All results below come from a machine-learned surrogate that estimates what the named method would give; none is a calculation or measurement. Some random noise has been added.

When Mo8P5 on Ge(001) with interstitial Ni at the interface (remark: an idealized interface) is treated with estimated r2SCAN, the dopant segregation energy (best interface site relative to the semiconductor interior, negative if the interface is preferred) is -2.4 eV.
According to estimated HSE06, the binding energy (energy released when two neutral defects form a neutral pair) for the 1NN complex of one Ag atom adsorbed on the sheet with an extra Li atom on the monolayer in monolayer MoTe2 equals 0.9 eV.
With estimated r2SCAN, the segregation energy (energy change on moving the dopant from inside the semiconductor to its most stable interface site) for an interface between NiGa (CsCl type) and SiGe(001) containing an extra Ru atom between lattice sites (remark: an idealized interface) is about -2.3 eV.
Within estimated HSE06, the neutral-state binding energy for the nearest-neighbour pair of one Ag atom in an interstitial position and the Ga vacancy in β-Ga2O3 comes to 7.2 eV.
In the case of the complex formed when a single Zr interstitial joins the vacancy-centred Se2V cluster in germanium, the trap binding energy (last interstitial only, all species neutral, positive if trapped) from estimated HSE06 is 2.9 eV.
What does estimated r2SCAN give for the minimum segregation energy (interface minus semiconductor interior, at the most favourable site) of B on a host lattice site at the plane of contact between Be5Au and Si(110) (remark: an idealized interface)? -0.81 eV.
Within estimated r2SCAN, the relaxed work of separation (cost per unit area of detaching the film, with the impurity on the more favourable face) for the TiN(001)/MoB(112) (α-MoB structure) interface after the addition of S at a dose of 5.2e14 cm^-2 (remark: not checked against measurements) comes to about 0.2 J/m².
Applied to Zr at an interstitial site at the plane of contact between amorphous Tb2O3 and Si(001) (remark: an idealized interface; a learned potential made the glass), estimated r2SCAN gives the dopant segregation energy (best interface site relative to the semiconductor interior, negative if the interface is preferred) as -3.06 eV.
The interface segregation energy (lowest-energy interface site minus semiconductor bulk site) for vanadium at an interstitial site at the buried interface of V4As3-covered Si(111) (remark: an idealized interface), according to estimated r2SCAN, is about -2.1 eV.
For reference, the estimated HSE06 binding energy (cost of moving the two defects far apart, all species neutral) for a vacancy left by a missing Ga atom in the first coordination shell of In at a site normally held by Ga in GaP (F-43m) is 0.55 eV.
Using estimated HSE06, we find that the pairwise binding energy for the Al_i defect paired with the vanadium interstitial at nearest-neighbour distance in Ge (remark: all defects neutral) is about 1.2 eV.
The estimated HSE06 data give the defect-defect binding energy for a pair of adjacent defects in In2O3 comprising the Mn interstitial and W on the In sublattice (remark: all defects neutral) as 0.4 eV.
With the estimated r2SCAN+rVV10 functional, the relaxed work of separation for the RuAl(110)/Hf-ended SrHfO3(101) (orthorhombic perovskite structure) interface with 5.3e14 atoms/cm² of Si (remark: this method failed a lab check: a work of adhesion's change between two substrates) works out to 1.9 J/m².
